Calculated results with some random noise added

BAs (F-43m), Ca migration by the vacancy mechanism, zinc-blende, on B's site, paired with a vacancy of B, charge -4 by approximate r2SCAN (remark: The guest and the vacancy have formal charges of one sign, so they may repel, and be kept together only by the definition; The r2SCAN search in 216 sites also met a path whose top is at only about 3.2 eV) -> rate-limiting migration barrier (in all three dimensions) 2.9 eV
BeO, -2 state of interstitial C atoms, wurtzite by approximate r2SCAN -> migration enthalpy (in all three dimensions) 1.97 eV
monoclinic ZrO2, nearest-neighbour configuration of an extra H atom between lattice sites and C at a site normally held by O by approximate HSE06 -> binding energy (positive if they attract) (C_O(0) + H_i(+1) → C_O–H_i(+1)) 1.71 eV
α-quartz SiO2, complex of Ga in place of one Si atom and a N atom occupying an O site by approximate HSE06 (remark: the host may rearrange around Ga_Si–N_O(+3); Ga_Si–N_O(+3) may not be converged) -> ε(+3/+1) − E_V 0.36 eV
ZB GaAs, O on the As sublattice with the N-on-As substitution as its nearest neighbour by approximate HSE06 -> energy lowering upon pairing, N_As(0) + O_As(+1) → N_As–O_As(+1) 0.09 eV
rutile SnO2, Ga atom occupying a Sn site next to an O vacancy by approximate HSE06 -> binding energy (positive if they attract) (Fermi level at the valence band's top) 0.69 eV
Si (Fd-3m), As_Si–V_Si pair carrying total charge -1, diamond-cubic, unpaired electrons: 2 by approximate r2SCAN (remark: If the spin changes on the way, to 0 unpaired electrons, the barrier in r2SCAN could be as low as 1.15 eV; If the spin changes on the way, to 0 unpaired electrons, the barrier in HSE06 could be as low as 1.19 eV) -> rate-limiting migration barrier (in all three dimensions) 1.79 eV
monoclinic HfO2, Al_Hf-Ti_Hf complex by approximate HSE06 (remark: the host may rearrange around Al_Hf–Ti_Hf(+1); the host may rearrange around Al_Hf(+1)) -> binding energy evaluated at the host's own trapped hole's level -0.35 eV
wurtzite ZnO, single Na atom replacing Zn paired with Ag on the Zn sublattice at nearest-neighbour distance by approximate HSE06 (remark: a level of Na_Zn may be missing) -> neutral-state association energy 1.03 eV
GeO2 (P42/mnm), Al_i in charge state +3, rutile by approximate HSE06 -> diffusion barrier (along [0 0 1]) 0.44 eV
wurtzite GaN, B atom occupying a Ga site paired with In substituting for Ga by approximate HSE06 -> binding energy with pair and constituents neutral 0.16 eV
MgO (Fm-3m), nearest-neighbour pair of N substituting for O and the Mg vacancy by approximate HSE06 (remark: N_O–v_Mg can rearrange into a lower defect) -> transition level above valence band (-2/-3) 4.32 eV